indium (Fm-3m, #225), dilute-limit La incorporation | ML-r2SCAN | enthalpy of solution from the pure element: -1.8 eV
Au1 Rh9 Zn7 Zr7 (C2/m, #12) | ML-r2SCAN | estimated bandgap energy: 0.0 eV